Estimates from a network trained on simulations.

ML-BEEF-vdW, on RPBE's structures run on Zn4Mn (P213), (111) surface finished: E_ads(S) from BEEF-vdW = -1.40 eV
ML-DD-RSH-CAM run on cubic Ca3AsCl3 (No. 221), boron substituting for arsenic (remark: further charges may be stable) finished: trap level E_t − E_v (0/−) = 1.98 eV
ML-r2SCAN+rVV10 run on tetragonal Cu2HgBr4 (No. 82) finished: m_h* = 2.89 m_e
ML-DFT (r2SCAN) run on rhombohedral V9Mn8Fe2 (No. 146) finished: G-modulus = 89 GPa
ML-DFT (r2SCAN) run on Ta3Ru2Pt (Cmmm) finished: estimated band gap E_g = 0.00 eV
ML-hybrid DFT (HSE06) run on rhombohedral Li2SrCu2Sb2 (No. 166) finished: estimated band gap E_g = 0.09 eV
ML-hybrid DFT (HSE06) run on triclinic Y6As2TeS3 (No. 1) finished: estimated band gap E_g = 0.00 eV
ML-hybrid DFT (HSE06) run on amorphous Al58As42 oxide (remark: a learned potential made the glass) finished: estimated band gap including tail states = 4.84 eV
ML-DFT (r2SCAN) run on orthorhombic Y6Cu2Ga(111) slab (No. 71) finished: surface energy per unit area = 1.16 J m⁻²
ML-DFT (r2SCAN) run on Pt3Cu on amorphous SiO2 (remark: a learned potential made the glass; this method failed a lab check) finished: effective work function (EWF) = 4.94 eV
ML-DFT (r2SCAN) run on trigonal NaLuF4 (No. 143) finished: enthalpy of formation = -3.88 eV/atom
ML-r2SCAN+rVV10 run on amorphous Ga54Fe41In5 oxide (remark: a learned potential made the glass) finished: formation energy = -2.03 eV/atom